Neural-network predictions for real and hypothetical materials (not calculations).

compound & symmetry & method & elastic constant C44 [GPa] \\
\hline
SrRh₂GaGe (strontium rhodium gallium germanide) & P4/nmm & ML-r2SCAN & 46.1 \\
SrBe₃Bi₄O₁₂ (strontium beryllium bismuth oxide) & I4/mmm & ML-r2SCAN+U & 58.7 \\
Rb₃Bi₃US₈ (rubidium bismuth uranium sulfide) & R3̄m & ML-r2SCAN+rVV10 & 15.3 \\
Y3AuFe & C2/m & ML-r2SCAN & 25.3 \\
Fe2SnGeSb4Rh2 & P2/m & ML-r2SCAN & 49.5 \\
NiRh3Ru2 & P-3m1 & ML-r2SCAN & 135.8 \\
CuPt5Zn4 & P4/mmm & ML-r2SCAN & 88.0 \\
Tl₂Ga₂Sb₂O₇ & P3̄m1 & ML-r2SCAN & 13.5 \\
Sc₂CuZn intermetallic & P4/mmm & ML-r2SCAN & 63.0 \\
GdV₁₅B₆P₇ & Fm3̄m & ML-r2SCAN+rVV10 & 135.3 \\
C₂H₂CdO₄ & P4₃2₁2 & ML-r2SCAN+rVV10 & 9.9 \\
As₄Te₃ & R3̄m & ML-r2SCAN+rVV10 & 24.4 \\